Approximate values from a learned model (not first-principles results)

ML-r²SCAN run on cubic Al2Sn2O7 (space group Fd-3m) finished: ε_inf = 3.90
ML-HSE06 run on orthorhombic Hf2Ni5Li (space group Pbam) finished: predicted bandgap energy = 0.00 eV
ML-r2SCAN+rVV10 with HSE06 band edges run on single-layer TiS3 in contact with Al(111) (remark: this method failed a lab check) finished: n-SBH = 0.16 eV
ML-r2SCAN+rVV10 run on orthorhombic RbSrI3 (space group Pnma) finished: mh = 3.7 mₑ
ML-r²SCAN run on Rb2Ce4Sm3PaO16 (space group C2/c) finished: ε_inf = 4.42
ML-r2SCAN+U run on cubic Mg2AlTaO6 (space group Fm-3m), (211) face finished: γ_surf = 1.32 J m⁻²
ML-r2SCAN+rVV10 run on Ba(110)/In2O3(110) (bixbyite type) (remark: this method failed a lab check) finished: W_sep = 2.28 J m⁻²
an ML model of a dielectric-dependent hybrid + spin-orbit coupling run on β-Al0.5In0.25Ga1.25O3/β-Al1.5In0.25Ga0.25O3 interface on β-AlIn0.5Ga0.5O3(−201) (remark: this method failed a lab check) finished: valence band offset of β-Al0.5In0.25Ga1.25O3 with respect to β-Al1.5In0.25Ga0.25O3 = 0.37 eV
ML-r2SCAN with HSE06 band edges run on monoclinic Na3TlBi2Se6 (space group C2/m), Tl-on-Na antisite, in the growth limit that most favours this defect (remark: further charges may be stable) finished: formation energy for EF in the middle of the band gap = 0.04 eV
ML-r2SCAN+rVV10 run on tetragonal ordered SrTe0.25S0.75 (space group I4/mmm) finished: shear modulus G = 32.0 GPa
ML-HSE06 + spin-orbit coupling run on AlAs/Al0.9375Ga0.0625As0.5625P0.4375 interface on GaAs(001) (remark: this method failed a lab check) finished: valence band offset of AlAs with respect to Al0.9375Ga0.0625As0.5625P0.4375 = 0.12 eV
ML-r2SCAN+rVV10 with HSE06 band edges run on C2/m NbAs2(001)/Cm AlGa3N4(010) [wurtzite (11-20)] stack (remark: this method failed a lab check) finished: n-SBH = 1.35 eV
ML-r²SCAN run on tetragonal KAs4F13 (space group I41/a) finished: mh = 10.1 mₑ
ML-r²SCAN run on Mg2Sc4TaIr2N4 (space group P1) finished: formation enthalpy = -1.40 eV/atom
ML-r²SCAN run on tetragonal Fe3Ni12Si (space group P4/mmm), (101) face finished: γ_surf = 2.55 J m⁻²
ML-r2SCAN+rVV10 run on K8Bi2Po (space group Immm), (001) surface, from the bulk band edges finished: E_vac − E_VBM = 2.23 eV
ML-r2SCAN with HSE06 band edges run on hexagonal CuSCO (space group P63mc), interstitial S (remark: further charges may be stable) finished: (0/-) CTL above the VBM = 1.70 eV
ML-r²SCAN run on amorphous Si56P25Ba19 oxide (remark: a learned potential made the glass) finished: ε(0) = 6.07
ML-r²SCAN run on orthorhombic Cs4SeI2 (space group Imm2) finished: shear modulus G = 3.60 GPa
ML-r²SCAN run on amorphous La60Zr27Hf13 oxynitride with 32% N (remark: a learned potential made the glass) finished: ε(0) = 26.5
ML-r²SCAN run on orthorhombic La2MgRu (space group Cmcm) finished: bulk resistivity at room temperature = 95 μΩ cm
ML-r2SCAN+U run on triclinic BaLi4Ce2CuO8 (space group P-1) finished: mh = 7.1 mₑ
ML-r2SCAN+U run on monoclinic AgNiCoO4 (space group P2/m) finished: effective mass of electrons = 1.17 mₑ
ML-r2SCAN+rVV10 run on Tl(0001)/ilmenite-type MgTiO3(10−14) (remark: this method failed a lab check) finished: W_sep = 0.46 J m⁻²